Within ML-r2SCAN, quasi-harmonic to first order, MgHf3N2 in P63/mmc is found to have a mean linear thermal expansion at 300 K by r2SCAN of 7.4 10⁻⁶/K. Within ML-r2SCAN, quasi-harmonic to first order, cubic Al2 Rh1 in Fm-3m is found to have a mean linear thermal expansion at 300 K by r2SCAN of 9.2 10⁻⁶/K.